Machine-learning estimates, not calculations

ML-estimated r2SCAN+rVV10 run on cubic LaRh2(111) deposited on tetragonal Bi2OS2(001) (remark: this method failed a lab check: work of separation) finished: work of separation W_sep = 1.6 J m-2
ML-estimated r2SCAN+rVV10 run on P63/mmc C(0001) on Fm-3m PbS(111) (remark: this method failed a lab check: work of separation) finished: work of separation W_sep = 0.3 J m-2